Estimated by a model fitted to DFT

Compound & Space group & System & Theory & Remark & Result \\
\hline
4H-SiC & P63mc & Al on C's site next to Lu on C's site & estimated HSE & shallow levels aren't counted & transition level above valence band (-1/-2) 2.81 eV \\
zinc-blende GaAs & F-43m & As on Ga's site next to Ca on Ga's site & ML-predicted HSE & - & binding energy (positive if they attract) (between neutral defects) 1.25 eV \\
germanium-I & - & substitutional B dopant complexed with a Ge interstitial (B$_\text{Ge}$–Ge$_\text{i}$) & surrogate HSE & - & binding energy (positive if they attract) (Fermi level at the valence band's top) 1 eV \\
SnO & P4/nmm & Fe migration by the interstitial mechanism, tetragonal, charge +1 & surrogate HSE & - & migration barrier 0.47 eV \\
monoclinic HfO2 & P21/c & Lu on Hf's site next to a vacancy of Hf & estimated HSE & - & binding energy (positive if they attract) (Lu_Hf(-1) + v_Hf(-2) → Lu_Hf–v_Hf(-3)) -0.02 eV \\
diamond cubic Si & Fd-3m & Ag on Si's site next to S on Si's site & estimated HSE & - & binding energy (positive if they attract) (Ag_Si(0) + S_Si(+2) → Ag_Si–S_Si(+2)) 1.42 eV \\
zircon-type ZrSiO$_{4}$ & - & La dopant on a Zr site complexed with a Se dopant on an O site (La$_\text{Zr}$–Se$_\text{O}$) & ML-predicted HSE & shallow levels aren't counted & transition level above valence band (+2/+1) 0.72 eV \\
wurtzite zinc oxide & P6$_{3}$mc & As dopant on an O site complexed with an Y dopant on a Zn site (As$_\text{O}$–Y$_\text{Zn}$) & ML-HSE & shallow levels aren't counted & transition level above valence band (+2/+1) 0.51 eV \\
wurtzite GaN & P63mc & Nb on Ga's site next to interstitial Li & ML-HSE & - & binding energy (positive if they attract) (Nb_Ga(+1) + Li_i(+1) → Nb_Ga–Li_i(+2)) -0.29 eV \\
fluorite-type calcium fluoride & - & diffusion of interstitial Sb, charge state +3 & surrogate HSE & - & migration barrier 1.92 eV \\
zincblende cadmium telluride & - & diffusion of the La$_\text{Cd}$-V$_\text{Cd}$ complex, charge state -1 & estimated HSE & - & migration barrier 1.48 eV \\
tetragonal zirconia & - & diffusion of interstitial Ge, charge state +2 & ML-predicted r²SCAN & - & migration barrier 1.82 eV \\
α-alumina & R$\bar{3}$c & Fe dopant on an Al site complexed with a Ga dopant on an Al site (Fe$_\text{Al}$–Ga$_\text{Al}$) & estimated HSE & - & binding energy (positive if they attract) (between neutral defects) 0 eV \\
zinc-blende InP & F-43m & Zn on In's site next to Zr on In's site & estimated HSE & - & binding energy (positive if they attract) (Zn_In(-1) + Zr_In(+1) → Zn_In–Zr_In(0)) 0.29 eV \\
C & Fd-3m & P on C's site next to interstitial F & surrogate HSE & - & binding energy (positive if they attract) (Fermi level at the valence band's top) 0.97 eV \\
wurtzite beryllium oxide & - & Li dopant on a Be site complexed with Cr in an interstitial position (Li$_\text{Be}$–Cr$_\text{i}$) & ML-estimated HSE & shallow levels aren't counted & transition level above valence band (-2/-3) 9.15 eV \\